Formula; Symmetry; Functional; Long-wavelength birefringence
Eu3U3Re2Cl26; P21; ML-r²SCAN+rVV10 shifted to the HSE06 gap; 0.124